About these data: all values are estimated by a machine-learned model of the named method and are neither calculated nor measured. Some random noise has been added.

[surrogate r2SCAN] The work of separation (relaxed separated slabs minus the joined interface, per unit area, with the impurity on its preferred side) for Pt(001) deposited over Mg at 0.55 monolayer coverage on O-terminated PdCoO2(0001) (remark: not checked against measurements) is 2.51 J/m2.
For Al3Sc(111) bonded to IrO2(110) with 13.3 atoms of P per square nanometre in between (remark: this method has passed no lab check, and failed one on pairs that react), surrogate r²SCAN+rVV10 gives the separation energy per unit area (after relaxation, impurity kept on the side that minimizes the energy) as 1.6 J/m2.
With surrogate r²SCAN+rVV10, the relaxed film-substrate work of separation for V2O5(001) covered first with 1.1e15 atoms/cm² of Zr and then with Cu(111) (remark: this method failed a lab check: a work of adhesion's change between two substrates) is 2.6 J/m2.
Note on the Nb(110)/PtCoO2(01-12) interface with a sheet density of 1.4e15 S atoms per cm² (remark: this method has passed no lab check, and failed one on pairs that react): relaxed adhesion energy (work per area to split the interface, minimized over which surface keeps the impurity) with surrogate r²SCAN+rVV10 is 0.82 J/m2.
When an interface holding 9.6e14 F atoms per square centimetre between W(110) and NaF(001) (remark: this method failed a lab check: a work of adhesion's change between two substrates) is treated with surrogate r²SCAN+rVV10, the relaxed separation work (lower of the values for leaving the impurity on the film or on the substrate) is 0.6 J/m2.
Modelling Bi(0001) in contact with tungsten carbide-structured TaN(10-10) across an interface containing 8.9 Cl atoms per square nanometre (remark: not checked against measurements) with surrogate r2SCAN, one finds that the film-substrate work of separation (including relaxation, with the impurity remaining on the surface where it is more stable) is about 0.1 J/m2.
With surrogate r2SCAN, the relaxed work of separation (cost per unit area of detaching the film, with the impurity on the more favourable face) for the Tl(0001)/W2C(111) stack with 13.6 atoms of Mg per square nanometre between the layers (remark: not checked against measurements) is about 1.1 J/m2.
When an interface holding B at a dose of 1.4e15 cm^-2 between Au(111) and Ni2Si(210) (remark: not checked against measurements) is treated with surrogate r2SCAN, the relaxed adhesion energy (work per area to split the interface, minimized over which surface keeps the impurity) is 1.4 J/m2.
Here the relaxed work of separation (impurity left on the energetically preferred surface) for Cu(111)/corundum-structured In2O3(01-12) with B at 0.43 monolayer coverage between film and substrate (remark: not checked against measurements) is given by surrogate r2SCAN as about 1.96 J/m2.
The short answer is that the surrogate r2SCAN work of adhesion (energy per area to part the interface into relaxed surfaces, leaving the impurity where the energy is lower) for Cu(111) in contact with Sc-terminated ScB2(0001) across an interface containing C at an areal density of 13.0 nm^-2 (remark: not checked against measurements) is 2.1 J/m2.
Q: What is the surrogate r²SCAN+rVV10 relaxed work of separation (cost per unit area of detaching the film, with the impurity on the more favourable face) for the interface between Pb(111) and MoSi2(001) containing 12.7 atoms/nm² of H (remark: this method has passed no lab check, and failed one on pairs that react)? A: 0.59 J/m2.
Note on Sn(100) bonded to Sc-terminated ScB2(0001) with O at a coverage of 0.42 ML in between (remark: this method has passed no lab check, and failed one on pairs that react): interfacial work of separation with surrogate r²SCAN+rVV10 is about 1.21 J/m2.
Checked the surrogate r2SCAN relaxed separation energy per unit area for the K(110)/MoC(10-11) junction incorporating an amount of Cl equivalent to 1.50 ML (remark: not checked against measurements) and got 0.2 J/m2.
The predicted interfacial work of separation (both surfaces relaxed, impurity retained by the one that binds it more strongly) for the Co(0001)-on-MoSi2(001) interface carrying 9.8e14 atoms/cm² of H (remark: not checked against measurements), using surrogate r2SCAN, is 3.0 J/m2.
Next is Sr(111) on V2C(111) with 10.5 atoms/nm² of O trapped beneath the film (remark: not checked against measurements), where surrogate r2SCAN puts the relaxed work of separation (impurity left on the energetically preferred surface) at 1.62 J/m2.
The surrogate r2SCAN value of the interfacial work of separation (both surfaces relaxed, impurity retained by the one that binds it more strongly) for Ir(111) on rock salt-structured TaN(001) with Cl at 0.67 monolayer coverage trapped beneath the film (remark: not checked against measurements) is 0.1 J/m2.
The interfacial work of separation (both surfaces relaxed, impurity retained by the one that binds it more strongly) for a layer of Rh(111) on a substrate of IrO2(101) with a sheet density of 6.1e14 Cl atoms per cm² sandwiched between them (remark: this method has passed no lab check, and failed one on pairs that react), according to surrogate r²SCAN+rVV10, is 0.7 J/m2.
For the relaxed work of separation (cost per unit area of detaching the film, with the impurity on the more favourable face) of the interface between W(110) and WSi2(101) containing C at a coverage of 0.91 ML (remark: not checked against measurements), surrogate r2SCAN yields 2.3 J/m2.
